Learned estimates of DFT results for known or invented materials

When BaAg9Zn3 (C2/m, No. 12) is calculated with ML-DFT-r2SCAN, the elastic constant (C11) is 115 GPa.
We ran ML-DFT-r2SCAN on ErMnIn5 (P4/mmm, No. 123) and found that its elastic constant (C11) is 106 GPa.
When BaZn15In7Ag7SbTe32 (P21/c) is calculated with ML-r2SCAN+rVV10 and r2SCAN, the elastic constant (C11) is 64 GPa.
When ScCoGe (Pnma, No. 62) is calculated with ML-DFT-r2SCAN, the elastic constant (C11) is 213 GPa.
When Sc3Mn4Au3 (I4/mmm, No. 139) is calculated with ML-DFT-r2SCAN, the elastic constant (C11) is 141 GPa.
When Y4In3S (Cmmm, No. 65) is calculated with ML-r2SCAN+rVV10, the elastic constant (C11) is 110 GPa.
We ran ML-r2SCAN+rVV10 on SeH4HF2 (Pmna, No. 53) and found that its elastic constant (C11) is 22 GPa.
When La2Pt3CuGe4 (P-4m2, No. 115) is calculated with ML-DFT-r2SCAN, the elastic constant (C11) is 195 GPa.
We ran ML-r2SCAN+rVV10 and r2SCAN on AgAl5Te4Se4 (P-42m, No. 111) and found that its elastic constant (C11) is 60 GPa.
We ran ML-DFT-r2SCAN on Ca2HfO2S2 (C2/m, No. 12) and found that its elastic constant (C11) is 137 GPa.
We ran ML-DFT-r2SCAN on Mn4Al8V3Cr (P4mm, No. 99) and found that its elastic constant (C11) is 176 GPa.
We ran ML-r2SCAN+rVV10 on KAuF4 (potassium tetrafluoroaurate(III)) (P2_1/c, No. 14) and found that its elastic constant (C11) is 39 GPa.
When La2Mn3Cu9As7 (P-6, No. 174) is calculated with ML-DFT-r2SCAN, the elastic constant (C11) is 166 GPa.
When CaV2Ga20 (Fd-3m, No. 227) is calculated with ML-DFT-r2SCAN, the elastic constant (C11) is 143 GPa.
We ran ML-DFT-r2SCAN on Ti3Zn4Ga2Co3 (P63mc) and found that its elastic constant (C11) is 229 GPa.
When ZnSr5S6 (C2/m, No. 12) is calculated with ML-r2SCAN+rVV10, the elastic constant (C11) is 90 GPa.
We ran ML-DFT-r2SCAN on Ba9HfNiSn13 (F-43m, No. 216) and found that its elastic constant (C11) is 57 GPa.
When C5H16N2O11S2U (P-1) is calculated with ML-r2SCAN+rVV10, the elastic constant (C11) is 46 GPa.
When BeZr4InN2 (P-6m2) is calculated with ML-DFT-r2SCAN, the elastic constant (C11) is 273 GPa.
We ran ML-DFT-r2SCAN on La3Ni7Ga2 (R-3m) and found that its elastic constant (C11) is 170 GPa.
When SrZn2MoN4 (Pmn21) is calculated with ML-DFT-r2SCAN, the elastic constant (C11) is 202 GPa.
We ran ML-DFT-r2SCAN on VCo2B2 (I4/mmm, No. 139) and found that its elastic constant (C11) is 461 GPa.
When SnC10N2H8Br2 (C2/m, No. 12) is calculated with ML-r2SCAN+rVV10, the elastic constant (C11) is 27 GPa.
When Li2Cr2O7 (lithium bichromate) (C2/c, No. 15) is calculated with ML-DFT-r2SCAN, the elastic constant (C11) is 56 GPa.